Estimated by a model fitted to DFT

Within ML-predicted HSE06, Coᵢ diffusion in 4H-SiC (1+ charge state) is found to have a migration barrier of 2.23 eV.

Vacancy-mediated arsenic diffusion on the aluminum sublattice in wurtzite AlN (1- charge state) was studied in estimated HSE06, where its migration barrier equals 2.94 eV.

Hᵢ diffusion in α-quartz GeO₂ (1- charge state) was studied in ML-r²SCAN, where its migration barrier equals 0.6 eV.

Ptᵢ diffusion in zinc-blende ZnSe (2+ charge state) was studied in ML-predicted HSE06, where its migration barrier equals 0.81 eV.

Within estimated HSE06, Pd migration by the interstitial mechanism in C (space group Fd-3m) (diamond-cubic, charge +2) is found to have a migration barrier of 3.33 eV.

Mnᵢ diffusion in orthorhombic Si₂N₂O (2+ charge state) was studied in ML-predicted r²SCAN, where its migration barrier equals 0.48 eV.

Within ML-estimated r²SCAN, Bi migration by the interstitial mechanism in ZrO2 (space group P42/nmc) (tetragonal, charge +5) is found to have a migration barrier of 2.67 eV.

Within estimated r²SCAN, Sᵢ diffusion in corundum Al₂O₃ (neutral charge state) is found to have a migration barrier of 1.5 eV.